Properties predicted by machine learning for real and hypothetical materials (not calculations):

ML-r²SCAN run on Lu3BiO7 (Cmcm), neutral V_O defect, μ_O at the O-rich limit finished: formation energy = 1.73 eV
ML-r²SCAN run on Pa2Al3Ag6Pd2Au4 (P4mm), neutral Au vacancy, Au-rich finished: formation energy = 1.17 eV
ML-r²SCAN run on Nb5Si (Cmmm), neutral V_Nb defect, μ_Nb at the Nb-rich limit finished: formation energy = 1.99 eV
ML-r²SCAN+rVV10 run on BeSnSe2 (P4/mmm), neutral V_Se defect, μ_Se at the Se-rich limit finished: formation energy = 2.20 eV
ML-r²SCAN run on Rb7Ce7CrSn7Se30 (C2/c), neutral Se vacancy, Se-rich finished: formation energy = 0.92 eV
ML-r²SCAN+U run on FeVO4 (P-1), neutral V vacancy, V-rich finished: formation energy = 11.02 eV
ML-r²SCAN run on Zr5NpN6 (C2/m), neutral V_N defect, μ_N at the N-rich limit finished: formation energy = 3.70 eV
ML-r²SCAN run on TaNbN2 (P-6m2), neutral V_N defect, μ_N at the N-rich limit finished: formation energy = 4.18 eV
ML-r²SCAN run on Ti5C3Pt2 (R-3m), neutral V_Pt defect, μ_Pt at the Pt-rich limit finished: formation energy = 1.71 eV
ML-r²SCAN run on C36H34N2 (P-1), neutral N vacancy, N-rich finished: formation energy = 2.25 eV
ML-HSE run on KReO4 (I41/a), neutral O vacancy, O-rich finished: formation energy = 4.13 eV
ML-r²SCAN run on YScAu4Ga2 (R-3m), neutral V_Y defect, μ_Y at the Y-rich limit finished: formation energy = 2.73 eV
ML-r²SCAN+rVV10 run on Rb2Rh2NpS6 (C2/m), neutral V_S defect, μ_S at the S-rich limit finished: formation energy = 2.69 eV
ML-r²SCAN+rVV10 run on Bi3O4I (P2/c), neutral O vacancy, O-rich finished: formation energy = 3.45 eV
ML-r²SCAN+U run on Ca2YTi3O9 (Cmmm), neutral V_Ca defect, μ_Ca at the Ca-rich limit finished: formation energy = 2.93 eV
ML-r²SCAN+rVV10 run on Ba3Ge4Te (R3c), neutral V_Te defect, μ_Te at the Te-rich limit finished: formation energy = 3.88 eV